## In0.5Al0.0625Ga0.4375As/In0.625Al0.3125Ga0.0625As grown on GaSb(110)
ML-HSE06 + SOC results
remark: this method failed a lab check
electron barrier from the first layer into the second: 0.27 eV

## Zn0.6875Mg0.3125O/Zn0.625Mg0.375O grown on Mg0.1875Zn0.8125O(10−10)
ML-HSE06 + SOC results
remark: this method failed a lab check
electron barrier from the first layer into the second: 0.08 eV

## GaAs0.4375Sb0.5625/In0.6875Ga0.3125As on Al0.6875Ga0.3125Sb(001)
ML-HSE06 + SOC results
remark: this method failed a lab check
electron barrier from the first layer into the second: -0.43 eV

## In0.1875Al0.125Ga0.6875As0.875Sb0.125/In0.125Al0.875As0.4375Sb0.5625 on GaP0.9375Sb0.0625(001)
ML-HSE06 + SOC results
remark: this method failed a lab check
electron barrier from the first layer into the second: -0.25 eV

## Al0.3125Ga0.6875As/In0.5Al0.5P on Ge(110)
ML-HSE06 + SOC results
remark: this method failed a lab check
electron barrier from the first layer into the second: -0.14 eV

## In0.25Al0.625Ga0.125As0.25P0.75/Al0.4375In0.5625P grown on InP(110)
ML-HSE06 + SOC results
remark: this method failed a lab check
electron barrier from the first layer into the second: 0.09 eV

## Al0.5Ga0.5As/In0.5625Al0.4375As on GaAs(001)
ML-HSE06 + SOC results
remark: this method failed a lab check
electron barrier from the first layer into the second: -0.37 eV

## Cd0.75Zn0.25Se/Hg0.1875Cd0.125Mg0.6875Se grown on In0.875Al0.125As(001)
ML-HSE06 + SOC results
remark: this method failed a lab check
electron barrier from the first layer into the second: 0.34 eV

## Ga0.875Al0.125P/Al0.5Ga0.5As0.0625P0.9375 grown on AlAs0.4375P0.5625(001)
ML-HSE06 + SOC results
remark: this method failed a lab check
electron barrier from the first layer into the second: -0.13 eV

## Ga0.8125Al0.1875As/AlSb0.75As0.25 grown on In0.3125Ga0.6875As(110)
ML-HSE06 + SOC results
remark: this method failed a lab check
electron barrier from the first layer into the second: 0.21 eV

## AlP0.375As0.625/In0.5625Ga0.4375As0.625P0.375 grown on GaP0.625Sb0.375(001)
ML-HSE06 + SOC results
remark: this method failed a lab check
electron barrier from the first layer into the second: -0.16 eV

## GaSb/Ga0.625In0.375Sb grown on InP(001)
ML-HSE06 + SOC results
remark: this method failed a lab check
electron barrier from the first layer into the second: -0.24 eV

## ZnSe/Si0.3125Ge0.6875 on ZnS0.75Te0.25(001)
ML-HSE06 + SOC results
remark: this method failed a lab check
electron barrier from the first layer into the second: -0.05 eV

## In0.75Ga0.25As0.8125Sb0.1875/GaSb on InAs0.6875P0.3125(110)
ML-HSE06 + SOC results
remark: this method failed a lab check
electron barrier from the first layer into the second: 0.91 eV

## In0.4375Ga0.5625As/AlAs0.25P0.75 on GaAs(001)
ML-HSE06 + SOC results
remark: this method failed a lab check
electron barrier from the first layer into the second: 0.11 eV

## Al0.75Ga0.25As0.1875Sb0.8125/AlSb0.4375As0.5625 grown on GaSb(110)
ML-HSE06 + SOC results
remark: this method failed a lab check
electron barrier from the first layer into the second: -0.29 eV

## In0.375Ga0.625As0.5625Sb0.4375/GaSb grown on InP(001)
ML-HSE06 + SOC results
remark: this method failed a lab check
electron barrier from the first layer into the second: 0.61 eV

## AlSb/In0.125Ga0.875As0.4375Sb0.5625 grown on InAs(001)
ML-HSE06 + SOC results
remark: this method failed a lab check
electron barrier from the first layer into the second: -0.85 eV

## Al0.25In0.75As/Ga0.125In0.875As grown on GaAs(001)
ML-HSE06 + SOC results
remark: this method failed a lab check
electron barrier from the first layer into the second: -0.35 eV

## Ga0.5Al0.5As/GaSb0.375P0.625 grown on Ge(110)
ML-HSE06 + SOC results
remark: this method failed a lab check
electron barrier from the first layer into the second: -0.05 eV

## In0.125Al0.875As/GaAs0.8125Sb0.1875 on GaAs(001)
ML-HSE06 + SOC results
remark: this method failed a lab check
electron barrier from the first layer into the second: -0.13 eV

## Ge0.875Si0.125/Si0.125Ge0.84375Sn0.03125 grown on GaAs(001)
ML-HSE06 + SOC results
remark: this method failed a lab check
electron barrier from the first layer into the second: -0.01 eV

## Al0.8125Ga0.1875As/GaAs0.3125P0.5Sb0.1875 on GaAs(001)
ML-HSE06 + SOC results
remark: this method failed a lab check
electron barrier from the first layer into the second: 0.11 eV

## Al0.5625Ga0.4375As0.9375Sb0.0625/In0.5Al0.375Ga0.125As grown on InP(001)
ML-HSE06 + SOC results
remark: this method failed a lab check
electron barrier from the first layer into the second: -0.38 eV

## Ga0.5In0.5As/Al0.75In0.25As grown on GaAs(110)
ML-HSE06 + SOC results
remark: this method failed a lab check
electron barrier from the first layer into the second: 0.39 eV

## Sn0.25Ga0.75/Ge0.46875Si0.53125 grown on Si0.5Ge0.5(110)
ML-HSE06 + SOC results
remark: this method failed a lab check
electron barrier from the first layer into the second: 0.13 eV

## Ga0.625In0.375As/Ga0.4375Al0.5625Sb grown on InP(001)
ML-HSE06 + SOC results
remark: this method failed a lab check
electron barrier from the first layer into the second: 0.86 eV

## GaAs0.75Sb0.25/InAs0.8125P0.1875 on In0.375Al0.625As(001)
ML-HSE06 + SOC results
remark: this method failed a lab check
electron barrier from the first layer into the second: -0.40 eV

## Cd0.1875Zn0.8125S/In0.25Al0.75As0.25Sb0.75 grown on InP(001)
ML-HSE06 + SOC results
remark: this method failed a lab check
electron barrier from the first layer into the second: 0.57 eV

## In0.5Ga0.5As0.5Sb0.5/In0.5Ga0.5As0.3125Sb0.6875 grown on In0.55Ga0.45As(110)
ML-HSE06 + SOC results
remark: this method failed a lab check
electron barrier from the first layer into the second: 0.07 eV

## AlP0.25As0.75/In0.125Al0.1875Ga0.6875As grown on In0.3125Ga0.6875P(001)
ML-HSE06 + SOC results
remark: this method failed a lab check
electron barrier from the first layer into the second: 0.17 eV

## Cd0.5625Hg0.4375S/Cd0.9375Hg0.0625S grown on GaAs0.5Sb0.5(001)
ML-HSE06 + SOC results
remark: this method failed a lab check
electron barrier from the first layer into the second: 0.46 eV